# Surrogate-model predictions for known or invented materials

Compound	Theory	Remark	Dens. [g/cm3]
Fe0.65Hf0.17B0.18 amorphous alloy	ML-r2SCAN meta-GGA	a learned potential made the glass	9.3